Estimated by a model fitted to DFT

When F incorporated on the C sublattice complexed with Ag incorporated on the Si sublattice (F$_{\mathrm{C}}$–Ag$_{\mathrm{Si}}$) in 3C-SiC is calculated with ML-predicted HSE06 (remark: shallow levels aren't counted), the transition level above valence band (-1/-2) is 2.08 eV.
We ran ML-estimated HSE06 on a vanadium interstitial complexed with F incorporated on the O sublattice in theta-Al$_2$O$_3$ (remark: shallow levels aren't counted) and found that its transition level above valence band (-1/-2) is 6.49 eV.
When F on O's site next to Nb on Hf's site in monoclinic HfO2 [P21/c] is calculated with ML-predicted HSE06, the binding energy (positive if they attract) (F_O(+1) + Nb_Hf(+1) → F_O–Nb_Hf(+2)) is -0.31 eV.